ML estimates for real and hypothetical materials.

When rhombohedral SnTl3K3O8 [R-3m] is calculated with ML-DFT-r2SCAN, the basal-plane hole effective mass is 1.73 m_0.
When tetragonal Cu3Y4La2O12 [I-42d] is calculated with ML-DFT-r2SCAN, the basal-plane hole effective mass is 3.1 m_0.
When rhombohedral UCe6SeO16 [R-3m] is calculated with ML-DFT-r2SCAN, the basal-plane hole effective mass is 5.9 m_0.
When trigonal Mg2Na3SbO6 [P3112] is calculated with ML-DFT-r2SCAN, the basal-plane hole effective mass is 7.5 m_0.
When rhombohedral TeAs2S2 [R-3c] is calculated with ML-DFT-r2SCAN, the basal-plane hole effective mass is 0.55 m_0.
When tetragonal ZnBa2Si2OS6 [P-421m] is calculated with ML-DFT-r2SCAN, the basal-plane hole effective mass is 2.83 m_0.
When FrCa2Ni2F9 [R3m] is calculated with ML-r2SCAN+U, the basal-plane hole effective mass is 13.4 m_0.
When KVO(PO4)Cl [P4/nmm] is calculated with ML-r2SCAN+U, the basal-plane hole effective mass is 5.2 m_0.
When rhombohedral PbSe2O6 [R3] is calculated with ML-r2SCAN+rVV10, the basal-plane hole effective mass is 3.9 m_0.
We ran ML-DFT-r2SCAN on tetragonal ZnK3H5 [I4/mcm] and found that its basal-plane hole effective mass is 1.83 m_0.
We ran ML-DFT-r2SCAN on rhombohedral Cr2InAgO8 [R-3] and found that its basal-plane hole effective mass is 9.0 m_0.
When rhombohedral SmRbO2 [R-3m] is calculated with ML-DFT-r2SCAN, the basal-plane hole effective mass is 1.86 m_0.
When trigonal V2InLaO8 [P-3m1] is calculated with ML-DFT-r2SCAN, the basal-plane hole effective mass is 2.16 m_0.
We ran ML-DFT-r2SCAN on trigonal PaCu2Rb3O6 [P-3m1] and found that its basal-plane hole effective mass is 3.4 m_0.
We ran ML-DFT-r2SCAN on tetragonal HgRbKCsH5 [I4/mcm] and found that its basal-plane hole effective mass is 1.08 m_0.
When tetragonal FeZnON [P4/nmm] is calculated with ML-DFT-r2SCAN, the basal-plane hole effective mass is 0.89 m_0.
We ran ML-r2SCAN+rVV10 on tetragonal MgCuRb2Br6 [I4/mmm] and found that its basal-plane hole effective mass is 1.20 m_0.
When rhombohedral Cd15Te8Se4S3 [R3m] is calculated with ML-r2SCAN+rVV10, the basal-plane hole effective mass is 0.45 m_0.
When trigonal CrMnNaBr6 [P-31c] is calculated with ML-r2SCAN+U+rVV10, the basal-plane hole effective mass is 5.4 m_0.
We ran ML-r2SCAN+rVV10 on trigonal ScGdCs2Se4 [P-3m1] and found that its basal-plane hole effective mass is 0.64 m_0.
When rhombohedral GdNa3Cl6 [R3] is calculated with ML-r2SCAN+rVV10, the basal-plane hole effective mass is 6.4 m_0.
We ran ML-DFT-r2SCAN on MoSnSiO6 [P-31c] and found that its basal-plane hole effective mass is 5.2 m_0.
We ran ML-DFT-r2SCAN on AgRhO2 [R-3m] and found that its basal-plane hole effective mass is 2.04 m_0.
We ran ML-r2SCAN+rVV10 on tetragonal SnBaBr4 [P4/nmm] and found that its basal-plane hole effective mass is 0.70 m_0.